ML estimates for possibly hypothetical materials (not simulated directly):

When a (22-1)-oriented surface of BiMg3O5 in No. 1 is calculated with ML-r²SCAN, the ionisation energy is 5.09 eV.
We ran ML-r²SCAN on a (110)-oriented surface of Be4GaAsSe4 in No. 36 and found that its ionisation energy is 5.91 eV.
When a (311)-oriented surface of TiFeRuGe in No. 216 is calculated with ML-r²SCAN, the ionisation energy is 3.83 eV.
We ran ML-r²SCAN on the (110) surface of Sr2CaHf3O9 in P4/mmm and found that its ionisation energy is 5.86 eV.
We ran ML-r2SCAN+rVV10 on a (111)-oriented surface of Ba2ThO4 in No. 61 and found that its ionisation energy is 3.82 eV.
We ran ML-r²SCAN on the (01-12) surface of Ge3As2S8 in R-3c and found that its ionisation energy is 5.87 eV.
We ran ML-r2SCAN+rVV10 on a (130)-oriented surface of CsBaBr3 in No. 63 and found that its ionisation energy is 6.01 eV.
When a (12-32)-oriented surface of Ca6Y2PaNO10 in No. 146 is calculated with ML-r²SCAN, the ionisation energy is 3.28 eV.
When a (212)-oriented surface of ordered Sr0.5Ca0.5Ga2Sb2 in No. 62 is calculated with ML-r²SCAN, the ionisation energy is 3.91 eV.
We ran ML-r²SCAN on a (001)-oriented surface of Lu3Bi2O5I5 in No. 11 and found that its ionisation energy is 6.62 eV.
We ran ML-r²SCAN on a (100)-oriented surface of lutetium tungstate in No. 60 and found that its ionisation energy is 8.26 eV.
We ran ML-r²SCAN on a (001)-oriented surface of CuPS3 in No. 136 and found that its ionisation energy is 5.58 eV.
We ran ML-r²SCAN on a (101)-oriented surface of Ca2Ga2O2Se3 in No. 62 and found that its ionisation energy is 5.13 eV.
When a (11-1)-oriented surface of RbCeCr2O8 in No. 12 is calculated with ML-r2SCAN+U, the ionisation energy is 5.24 eV.
When a (110)-oriented surface of lead dioxide in No. 60 is calculated with ML-r2SCAN+rVV10, the ionisation energy is 7.52 eV.
We ran ML-r²SCAN on a (31-1)-oriented surface of CuCdYSe3 in No. 8 and found that its ionisation energy is 5.09 eV.
We ran ML-r²SCAN on a (11-1)-oriented surface of C15H10N2S in No. 2 and found that its ionisation energy is 5.36 eV.
When a (10-17)-oriented surface of silicon disulfide in No. 166 is calculated with ML-r2SCAN+rVV10, the ionisation energy is 6.42 eV.
When a (100)-oriented surface of LiErMo2O8 in No. 13 is calculated with ML-r²SCAN (remark: 4f levels left out), the ionisation energy is 7.70 eV.
When a (302)-oriented surface of LiBiSe2 in No. 92 is calculated with ML-r2SCAN+rVV10, the ionisation energy is 5.16 eV.
When a (100)-oriented surface of Cs2GaReN4 in No. 82 is calculated with ML-r2SCAN+rVV10, the ionisation energy is 3.39 eV.
We ran ML-r²SCAN on the (11-1) surface of Sn2Bi2O7 in C2/m and found that its ionisation energy is 5.95 eV.
We ran ML-r2SCAN+rVV10 on the (010) surface of SnSi7N10 in Pc and found that its ionisation energy is 5.54 eV.
When a (10-1)-oriented surface of sodium cuprate(III) in No. 12 is calculated with ML-r2SCAN+U+rVV10, the ionisation energy is 5.92 eV.